Surrogate-model predictions

Task: estimate the ML-DFT-r2SCAN result for diffusion of C-site Ca via C vacancies in 4H-silicon carbide (No. 186) (q=+2).
Answer: migration barrier 4.5 eV

Task: estimate the ML-estimated DFT-HSE06 result for a pair made of a W dopant on a Si site and a La dopant on a Hf site in hafnon (hafnium silicate) (remark: shallow levels aren't counted).
Answer: (4-/3-) thermodynamic transition level above the valence band edge 7.17 eV

Q: What does ML-estimated DFT-r2SCAN give for Sb diffusing interstitially in rutile titanium dioxide (No. 136) (q=+3)?
A: The migration barrier is 1.53 eV.

Q: What does surrogate DFT-r2SCAN give for diffusion of Si-site vanadium via Si vacancies in diamond-cubic silicon (No. 227) (q=+2)?
A: The migration barrier is 1.9 eV.

Q: What does surrogate DFT-HSE06 give for a pair made of interstitial O and a B dopant on a Ga site in monoclinic gallium oxide (remark: shallow levels aren't counted)?
A: The (+/2+) thermodynamic transition level above the valence band edge is 0.6 eV.

Task: estimate the ML-predicted DFT-HSE06 result for Ge on Si's site next to interstitial Ni in Si2N2O (Cmc21).
Answer: E<sub>bind</sub> for neutral pair from neutral constituents (energy cost of separating the pair) 0.48 eV

Q: What does estimated DFT-HSE06 give for a pair made of a Na interstitial defect and a Cu interstitial defect in quartz (silica) (No. 154) (remark: shallow levels aren't counted)?
A: The (2-/0) thermodynamic transition level above the valence band edge is 7.69 eV.

Task: estimate the ML-estimated DFT-HSE06 result for a pair made of a H interstitial defect and a Cd dopant on a Hf site in HfO<sub>2</sub> (hafnium oxide) (No. 29) (remark: shallow levels aren't counted).
Answer: (-/0) thermodynamic transition level above the valence band edge 0.96 eV

Task: estimate the surrogate DFT-HSE06 result for a pair made of a H interstitial defect and a Ta dopant on a Si site in zircon (ZrSiO<sub>4</sub>).
Answer: E<sub>bind</sub> for Fermi level in the middle of the gap (energy cost of separating the pair) -0.21 eV

Q: What does estimated DFT-r2SCAN give for Ba diffusing interstitially in wurtzite zinc oxide (No. 186) (q=+2)?
A: The migration barrier is 0.73 eV.

Task: estimate the ML-DFT-HSE06 result for a pair made of a H interstitial defect and a Si dopant on an In site in InGaZnO<sub>4</sub> (IGZO) (No. 10) (alloy in an ordered configuration).
Answer: E<sub>bind</sub> for Fermi level at the conduction band minimum (energy cost of separating the pair) 0.15 eV

Q: What does estimated DFT-HSE06 give for B on Al's site next to Ge on Al's site in alpha-Al2O3 (R-3c)?
A: The E<sub>bind</sub> for B<sub>Al</sub><sup>×</sup> + Ge<sub>Al</sub>′ ⇌ (B<sub>Al</sub>–Ge<sub>Al</sub>)′ (energy cost of separating the pair) is 0.68 eV.

Task: estimate the estimated DFT-HSE06 result for Sn on In's site next to Zr on In's site in zinc-blende InP (F-43m).
Answer: E<sub>bind</sub> for Fermi level in the middle of the gap (energy cost of separating the pair) -0.28 eV

Task: estimate the surrogate DFT-r2SCAN result for Si migration by the interstitial mechanism in La2O3 (P-3m1) (hexagonal, charge -2).
Answer: migration barrier 1.15 eV

Task: estimate the ML-predicted DFT-HSE06 result for a pair made of a H interstitial defect and a Ca dopant on a Sc site in C-type scandium oxide.
Answer: E<sub>bind</sub> for Fermi level in the middle of the gap (energy cost of separating the pair) 0.44 eV

Task: estimate the ML-estimated DFT-HSE06 result for a pair made of a F interstitial defect and a La dopant on a Mo site in 2H-molybdenum disulfide (remark: shallow levels aren't counted).
Answer: (-/0) thermodynamic transition level above the valence band edge 0.46 eV